Predictions of a model fitted to DFT for materials that may not exist (not first-principles results):

Pd(110) [Fm-3m]/AlN(0001)A [P6$_{3}$mc] Schottky contact, fit 3 | ML-r²SCAN+rVV10 with HSE06 band edges (remark: this method failed a lab check) | electron barrier: 3.57 eV
NbRu(101) [P4/mmm]/K$_{2}$Te(110) [Fm-3m] Schottky contact | ML-r²SCAN+rVV10 with HSE06 band edges (remark: this method failed a lab check) | electron barrier: 0.34 eV
Re(10-10) [P6$_{3}$/mmc]/SrBi$_{2}$Ta$_{2}$O$_{9}$(100) [Cmc2$_{1}$] Schottky contact, fit 2 | ML-r²SCAN+rVV10 with HSE06 band edges (remark: this method failed a lab check) | electron barrier: 0.93 eV
YAg(111) [Pm-3m]/Si$_{3}$N$_{4}$(10-10) [P6$_{3}$/m] Schottky contact | ML-r²SCAN+rVV10 with HSE06 band edges (remark: this method failed a lab check) | electron barrier: 3.10 eV
Ta(110) [Im-3m]/BeS(110) [F-43m] Schottky contact | ML-r²SCAN+rVV10 with HSE06 band edges (remark: this method failed a lab check) | electron barrier: 1.16 eV
NiSi$_{2}$(111) [Fm-3m]/CsS(010) [Immm] Schottky contact | ML-r²SCAN+rVV10 with HSE06 band edges (remark: this method failed a lab check) | electron barrier: 1.86 eV
Im-3m Li(100) on P42/mnm SnO2(100) | ML-r²SCAN+rVV10 with HSE06 band edges (remark: this method failed a lab check) | electron barrier: -0.70 eV
TaN(10-10) [P-62m]/P(010) [Cmce] Schottky contact | ML-r²SCAN+rVV10 with HSE06 band edges (remark: this method failed a lab check) | electron barrier: 0.21 eV
P63/mmc AuSn(10-11) on F-43m ScPtSb(110), fit 2 | ML-r²SCAN+rVV10 with HSE06 band edges (remark: this method failed a lab check) | electron barrier: 0.83 eV
C(0001) [P6$_{3}$/mmc]/CuAlS$_{2}$(101) [I-42d] Schottky contact | ML-r²SCAN+rVV10 with HSE06 band edges (remark: this method failed a lab check) | electron barrier: 1.34 eV
MgAg(100) [Pm-3m]/Be$_{2}$C(111) [Fm-3m] Schottky contact | ML-r²SCAN+rVV10 with HSE06 band edges (remark: this method failed a lab check) | electron barrier: 1.08 eV
PtIn$_{2}$(110) [Fm-3m]/Ag$_{2}$SO$_{4}$(001) [Fddd] Schottky contact | ML-r²SCAN+rVV10 with HSE06 band edges (remark: this method failed a lab check) | electron barrier: 1.27 eV
Fm-3m Ag(111) on I-42d ZnSnSb2(100), fit 2 | ML-r²SCAN+rVV10 with HSE06 band edges (remark: this method failed a lab check) | electron barrier: 0.37 eV
YSi$_{2}$(10-11) [P6/mmm]/ScAl$_{3}$N$_{4}$(010) [Cm] [wurtzite (11-20)] Schottky contact | ML-r²SCAN+rVV10 with HSE06 band edges (remark: this method failed a lab check) | electron barrier: 1.94 eV
Fe$_{2}$B(211) [I4/mcm]/KCl(100) [Fm-3m] Schottky contact | ML-r²SCAN+rVV10 with HSE06 band edges (remark: this method failed a lab check) | electron barrier: 2.68 eV
CoAl(100) [Pm-3m]/Sb$_{2}$S$_{3}$(0001) [R-3m] Schottky contact, fit 2 | ML-r²SCAN+rVV10 with HSE06 band edges (remark: this method failed a lab check) | electron barrier: 0.08 eV